Machine-learning estimates for possibly hypothetical materials (not first-principles results).

compound; space group; system; theory; remark; result
Rb3Au3Bi2; R-3m; -; ML-r²SCAN+rVV10; -; ΔH_f -0.42 eV per atom
Ga2Sn2O3; P21/m; -; ML-r²SCAN+rVV10; -; predicted bandgap energy 0.00 eV
gold (111) on top of yttrium oxyfluoride (0001) (rhombohedral oxyfluoride type); -; -; ML-r²SCAN+rVV10 with HSE06 band edges; -; electron barrier height 4.05 eV
Ni4Zn3Ge; Im-3m; (1 1 0) face; ML-RPBE; -; E_ad of O using RPBE 0.53 eV
praseodymium niobate (110) (C2/c) grown on magnesium dititanate (001) (Cmcm); -; -; ML-r²SCAN+rVV10 with HSE06 band edges; 4f levels left out; VBO (PrNbO4 relative to MgTi2O5) 0.17 eV
Ag4ZrSe4; I-42m; -; ML-r²SCAN and r²SCAN+rVV10; -; electronic dielectric constant 6.93
GeInIO6; P312; -; ML-HSE06 hybrid DFT; -; predicted bandgap energy 2.73 eV
Ti6Au2C; P-3m1; (11-20) face; ML-r2SCAN meta-GGA; -; electron work function 3.37 eV
V3Ni3Pt2; P4/nmm; -; ML-r2SCAN meta-GGA; -; shear elastic modulus 101 GPa
Ca8HgGe15O40; Pm; -; ML-r2SCAN meta-GGA; -; shear elastic modulus 83 GPa
GeC (germanium carbide); R3m; (0001) face; ML-r²SCAN+rVV10; -; ionization potential (IP) 5.44 eV
AuYNi3; Cmcm; -; ML-r2SCAN meta-GGA; -; unscreened plasma frequency 3.26 eV
YScO2; R-3m; neutral O vacancy, O-rich; ML-r2SCAN meta-GGA; -; ΔE_f 6.88 eV
CaLaAu4; Imm2; (1 0 0) face; ML-RPBE; -; electron work function 3.44 eV
tantalum carbide (100) (Fm-3m) on MgAl2C2 (0001) (P-3m1); -; -; ML-r²SCAN+rVV10 with HSE06 band edges; this method failed a lab check; electron barrier height 1.53 eV
Na2OsO5; Cc; (0 1 0) face; ML-r2SCAN meta-GGA; -; surface energy per unit area 0.30 J/m²
Mn3Zn6In2Ga4Ag29; Cmmm; -; ML-r2SCAN meta-GGA; -; unscreened plasma frequency 5.13 eV
amorphous Si0.91La0.09O1.28N0.45; -; -; ML-r²SCAN with HSE06's shift; "a learned potential made the glass; this method failed a lab check"; predicted Tauc band gap 5.44 eV
Ti5Cr3GaSb5; Cmm2; (0 0 1) face; ML-r²SCAN+rVV10; -; electron work function 4.05 eV
KLa2Te3; P-3m1; -; ML-HSE06 hybrid DFT; -; predicted bandgap energy 0.00 eV
amorphous Co62Hf28Cu10; -; -; ML-r2SCAN meta-GGA; "a learned potential made the glass; the modulus is about 15% above a fully relaxed glass's"; Young's modulus E 130 GPa
amorphous Ge36Sb30Te21Se13; -; -; ML-r2SCAN meta-GGA; a learned potential made the glass; static k value 33.0
FeV16Sn3O40; P1; -; ML-r2SCAN meta-GGA; -; shear elastic modulus 33.7 GPa
CaZr0.5Ge0.5O3/Ba0.5Ca0.5Zr0.25Hf0.75O3 on Ba0.5Pb0.5TiO3(001); -; -; an ML model of a dielectric-dependent hybrid with spin–orbit coupling; this method failed a lab check; VBO (CaZr0.5Ge0.5O3 relative to Ba0.5Ca0.5Zr0.25Hf0.75O3) 0.03 eV
In0.3125Ga0.6875As0.4375Sb0.5625/Al0.5Ga0.5As0.375Sb0.625 heterojunction, strained to InAs (001); -; -; ML-HSE06 with spin–orbit coupling; this method failed a lab check; CBO (Al0.5Ga0.5As0.375Sb0.625 relative to In0.3125Ga0.6875As0.4375Sb0.5625) 0.62 eV
In0.1875Al0.125Ga0.6875As/InAs1−xSbx (x = 0.125) heterojunction, strained to GaSb (001); -; -; ML-HSE06 with spin–orbit coupling; this method failed a lab check; CBO (InAs0.875Sb0.125 relative to In0.1875Al0.125Ga0.6875As) -0.23 eV
NaGe6Sb2C10; Pmmn; -; ML-r²SCAN+rVV10; -; ΔH_f 0.11 eV per atom
Zn2V2O7; C2/c; F on O's site; ML-r²SCAN with HSE06 band edges; further charges may be stable; E(1+/0) - E_VBM 2.55 eV
MgCoSi2S6; Ama2; -; ML-r²SCAN+U; -; effective mass of holes 5.4 m0
Ag3TiF8; C222; -; ML-HSE06 hybrid DFT; -; predicted bandgap energy 0.00 eV
Zr3VC4; R-3m; (11-23) face; an ML model of the study of adsorption in HSE06+D4 (starting from r²SCAN's structures); -; HSE06+D4 adsorption energy of oxygen -0.54 eV
LaGe3; Pm-3m; -; ML-r2SCAN meta-GGA; -; ΔH_f -0.39 eV per atom